Surrogate-model predictions

- PtTe(0001) (R-3m)/Pr2O2S(0001) (P-3m1): ML-r2SCAN+rVV10 (remark: this method failed a lab check: work of separation) work of separation 0.7 J/m²
- P21 HfZrO4(001) [ferroelectric hafnia (100)] on P42/nmc HfO2(001): ML-r2SCAN+rVV10 work of separation 3.65 J/m²